ML-r2SCAN+rVV10 predicts that Cd and Mg on each other's sites in ordered Mg₀.₅Cd₀.₅Se (Pmc2₁) (charge: 0) has an energy to exchange two nearby atoms of 0.03 eV.

ML-r²SCAN predicts that a neutral Ir vacancy in CaRuIrP2 (I-4m2) (Ir-rich) has a formation energy of 1.19 eV.

ML-r²SCAN predicts that Co and Mn on each other's sites in Mn2CoAl3 (P4/mmm) (charge: 0) has an energy to exchange two nearby atoms of 0.59 eV.

ML-r²SCAN gives amorphous Zr29La27Sc22Ti22 oxide (remark: a learned potential made the glass) a static dielectric constant of 23.9.

ML-r2SCAN+rVV10 predicts that amorphous Si60Ca33Al7 oxynitride with 27% N (remark: a learned potential made the glass) has a density of 2.81 g/cm³.

ML-HSE06 gives Cd7GaP16 (P1) a predicted band gap of 0.57 eV.

ML-r2SCAN+rVV10 with HSE06 band edges predicts that Fe(110) on YVO₄(110) has an electron barrier of 0.41 eV.

ML-r2SCAN+rVV10 predicts that bilayer MnSb2F12 (remark: this method failed a lab check) has a work of separation of 0.279 J/m².

ML-r2SCAN+D3 gives a-As₁₄Se₂₈S₅₈ (remark: a learned potential made the glass) a predicted gap without tail states of 1.99 eV.

ML-r²SCAN gives Al3V18CN16 (P-3m1) a shear modulus of 200 GPa.

an ML model of a learned potential predicts that a-Ga₆Ge₄₃Se₅₁ has a density of 4.69 g/cm³.

ML-r2SCAN+U and HSE06 gives CaZnCdNiF12 (C2/c) an electronic permittivity of 2.64.

ML-r2SCAN with HSE06 band edges predicts that La on V's site in LaVO4 (I41/a) (in the growth that favours it most) (remark: further charges may be stable) has a formation energy with Fermi level in mid gap of 3.19 eV.

ML-r2SCAN+rVV10 predicts that Fm3̄m VH₂(111)/Pmmm KAuO₂(010) (remark: this method failed a lab check) has a work of separation of 0.23 J/m².

ML-r2SCAN+rVV10 gives magnesium molybdate (Pnma) a shear modulus of 35.9 GPa.

ML-HSE06 gives RbAg2PSe3S (Cm) a predicted band gap of 1.56 eV.